compound; space group; theory; Abbe number (ν_d)
BaIn2Si3O10; P2_1/m, monoclinic; ML-r2SCAN shifted to the HSE06 gap; 58
K5H3Se5O14; C2/m, monoclinic; ML-r2SCAN shifted to the HSE06 gap; 39
Ba2BiInO5; Cmc21; ML-r2SCAN shifted to the HSE06 gap; 19
Ca5Ho8Mn4O21; P-1; ML-r2SCAN+U shifted to the HSE06 gap; 37
SnAs(PO4)3; P-1, triclinic; ML-r2SCAN shifted to the HSE06 gap; 61
KY(SeO3)Cl2; P2_1/c, monoclinic; ML-r2SCAN+rVV10 shifted to the HSE06 gap; 43
SrCd3Br8; R-3m; ML-r2SCAN+rVV10 shifted to the HSE06 gap; 27
thallium trifluoride; P6_3/mmc, hexagonal; ML-r2SCAN shifted to the HSE06 gap; 26
RbK2CdH5; I4/mcm, tetragonal; ML-r2SCAN shifted to the HSE06 gap; 21
C6H10CuCl; P41; ML-r2SCAN+rVV10 shifted to the HSE06 gap; 41
CuH2B10O4F12; P-1, triclinic; ML-r2SCAN+rVV10 shifted to the HSE06 gap; 41
RaIF; P4/nmm, tetragonal; ML-r2SCAN shifted to the HSE06 gap + spin-orbit coupling; 32
barium uranate; Pbcm, orthorhombic; ML-r2SCAN shifted to the HSE06 gap; 29
P3N3I3F3; Cm, monoclinic; ML-r2SCAN+rVV10 shifted to the HSE06 gap; 27
NH4HfOCl3; Pma2; ML-r2SCAN+rVV10 shifted to the HSE06 gap; 36
MnInCrF6; C2, monoclinic; ML-r2SCAN+U shifted to the HSE06 gap; 30